Surrogate-model predictions

Task: estimate the ML-predicted HSE06 result for an interstitial Fe atom in the first coordination shell of F substituting for C in 4H-SiC.
Answer: association energy for F_C(+1) + Fe_i(0) → F_C–Fe_i(+1) 1.4 eV